Estimated by a model fitted to DFT

Task: estimate the ML-HSE06 result for Sr on Mg's site next to a vacancy of Mg in MgO in Fm-3m (remark: shallow levels aren't counted).
Answer: (0/+1) defect level above the top of the valence band 0.45 eV

Task: estimate the estimated HSE06 result for the Zn-Zr pair (Zn_Sn–Zr_Sn) in α-SnO in P4/nmm (remark: shallow levels aren't counted).
Answer: (-1/0) defect level above the top of the valence band 0.39 eV

Q: What does surrogate HSE06 give for the W-W pair (W_Hf–W_Hf) in monoclinic HfO2?
A: The Eb (W_Hf^+1 + W_Hf^+2 → (W_Hf–W_Hf)^+3, positive means attraction) is -0.14 eV.

Q: What does estimated r2SCAN give for Ta migration by the vacancy mechanism in CaF2 in Fm-3m (fluorite-type, on Ca's site, paired with a vacancy of Ca, charge +1)?
A: The migration barrier is 2.94 eV.